Surrogate-model predictions

| compound | symmetry | system | functional | remark | result |
|---|---|---|---|---|---|
| monoclinic zirconia | P21/c, #14 | C_i–V_O center | ML-estimated HSE06 | shallow levels aren't counted | transition level above valence band (+2/0) 2.79 eV |
| anatase TiO2 | I41/amd | Mg on Ti's site next to interstitial Na | ML-HSE06 | - | binding energy (positive if they attract) (Mg_Ti(+1) + Na_i(+1) → Mg_Ti–Na_i(+2)) 0.15 eV |
| zinc-blende gallium phosphide | F-43m, #216 | Ba diffusing interstitially, +2 charge state | ML-HSE06 | - | migration barrier 1.39 eV |
| alpha-quartz silica | P3221, #154 | Y_Si–C_Si center | ML-estimated HSE06 | shallow levels aren't counted | transition level above valence band (+1/0) 1.06 eV |
| tetragonal strontium titanate | - | Sb_Sr–Fe_Ti center | ML-predicted HSE06 | - | binding energy (positive if they attract) (Fermi level at the conduction band's bottom) 0.1 eV |
| wurtzite beryllium oxide | P63mc, #186 | Pt diffusing interstitially, neutral | ML-estimated HSE06 | - | migration barrier 1.07 eV |
| hafnon (hafnium silicate) | - | Sb_Hf–Cd_Hf center | surrogate HSE06 | shallow levels aren't counted | transition level above valence band (0/-1) 0.93 eV |
| zinc-blende ZnSe | - | In_Zn–Ca_Zn center | ML-HSE06 | - | binding energy (positive if they attract) (Ca_Zn(0) + In_Zn(+1) → Ca_Zn–In_Zn(+1)) 0.04 eV |
| β-gallium oxide | C2/m, #12 | O_i–Cd_Ga center | ML-HSE06 | - | binding energy (positive if they attract) (Cd_Ga(-1) + O_i(+1) → Cd_Ga–O_i(0)) 0.71 eV |
| beta-silicon nitride | P63/m, #176 | La_Si–Hf_Si center | estimated HSE06 | shallow levels aren't counted | transition level above valence band (+1/0) 0.66 eV |
| diamond cubic Si | Fd-3m | As on Si's site next to interstitial Mn | ML-estimated HSE06 | - | binding energy (positive if they attract) (Fermi level at the valence band's top) -0.71 eV |
| 2H-tungsten diselenide | - | Zn_W–Ag_W center | estimated HSE06 | shallow levels aren't counted | transition level above valence band (-2/-3) 1.15 eV |
| cubic scandium oxide | - | Ti_Sc–Ti_Sc center | estimated HSE06 | - | binding energy (positive if they attract) (Fermi level at the conduction band's bottom) -0.03 eV |
| zinc-blende gallium arsenide | F-43m, #216 | defect pair of a vanadium interstitial and a Si substitutional on As | ML-HSE06 | - | binding energy (positive if they attract) (between neutral defects) 1.74 eV |
| bixbyite In2O3 | Ia-3 | C on O's site next to interstitial Fe | estimated HSE06 | - | binding energy (positive if they attract) (C_O(+4) + Fe_i(+2) → C_O–Fe_i(+6)) -1.8 eV |
| 2H-WS2 | P63/mmc | Nb on W's site next to Ta on W's site | estimated HSE06 | - | binding energy (positive if they attract) (between neutral defects) -0.29 eV |
| ZrN | Fm-3m | Si migration by the vacancy mechanism, rock-salt, on N's site, paired with a vacancy of N | estimated r2SCAN | - | migration barrier 4.11 eV |
| zinc-blende Si0.5Ge0.5 | - | N_Ge–Ag_Si center, ordered alloy structure | ML-HSE06 | - | binding energy (positive if they attract) (Ag_Si(0) + N_Ge(0) → Ag_Si–N_Ge(0)) 1.67 eV |
| ZB indium phosphide | - | Y_In–Al_In center | ML-HSE06 | - | binding energy (positive if they attract) (Fermi level at the conduction band's bottom) 0 eV |
| fluorite CeO₂ | - | substitutional Mn on the Ce site next to substitutional F on the O site | ML-predicted HSE06 | shallow levels aren't counted | transition level above valence band (0/-1) 2.3 eV |
| sinoite (disilicon dinitride oxide) | - | Nb_Si–Mo_Si center | ML-predicted HSE06 | shallow levels aren't counted | transition level above valence band (+3/+2) 0.77 eV |
| CuAu-I ordered In0.5Ga0.5As | - | V_Ga–F_As center, ordered alloy structure | ML-HSE06 | - | binding energy (positive if they attract) (Fermi level at mid-gap) 2.49 eV |
| ordered Hf0.5Zr0.5O2 | Pc, #7 | Cu_i–Li_Zr center, ordered alloy structure | ML-HSE06 | - | binding energy (positive if they attract) (Li_Zr(-3) + Cu_i(+2) → Li_Zr–Cu_i(-1)) 2.34 eV |
| monoclinic hafnium oxide | P21/c, #14 | Nb_Hf–C_Hf center | ML-predicted HSE06 | shallow levels aren't counted | transition level above valence band (+1/-1) 3.93 eV |